Approximate values from a learned model for real and hypothetical materials.

Zn4Mg4Ba3 [Immm]
functional: ML-r2SCAN
interband ε2 (1.5 eV): 20.6

SnV2Y [P42/mmc]
functional: ML-r2SCAN
interband ε2 (1.5 eV): 23.9

Zn3Ag2Hf [P6/mmm]
functional: ML-r2SCAN
interband ε2 (1.5 eV): 23.1

ScRh4Ba3 [R-3m]
functional: ML-r2SCAN
interband ε2 (1.5 eV): 18.9

MoWLaSi2C [Pmmm]
functional: ML-r2SCAN
interband ε2 (1.5 eV): 23.3

AlGePd2Rh4 [P21/c]
functional: ML-r2SCAN
interband ε2 (1.5 eV): 34.6

Y12Te6RhAu4S [R32]
functional: ML-r2SCAN
interband ε2 (1.5 eV): 10.3

Li2Ba2Ge [C2/c]
functional: ML-r2SCAN
interband ε2 (1.5 eV): 14.2